Approximate values from a learned model (not simulated directly):

When SrMg2GeSe4 in P2/m (at 300 K) is calculated with ML-r2SCAN+rVV10, the isotopically pure lattice thermal conductivity is 1.43 W/(m K).
When a dilute Hf solute in Pt in Fm-3m is calculated with ML-DFT (r2SCAN), the heat of solution from its element is -4.50 eV.